Values estimated by a neural network

| Compound | Space group | Functional | Real relative permittivity (n² − k²) at 633 nm |
|---|---|---|---|
| BaSrMgTiNi | P4/mmm | ML-r²SCAN | -2.0 |